* Sr6Ca5ZrNb6B6O37 (R-3): ML-r²SCAN+rVV10 heat of formation -3.20 eV/atom
* PdCuSrF$_{6}$ (C2): ML-r²SCAN+U heat of formation -2.53 eV/atom
* Ti$_{2}$Ca$_{2}$LiNa$_{3}$Te$_{8}$ (P2/m): ML-DFT-r2SCAN heat of formation -1.19 eV/atom
* Pt$_{2}$SrO$_{4}$ (P2$_{1}$/m): ML-r²SCAN+U heat of formation -1.38 eV/atom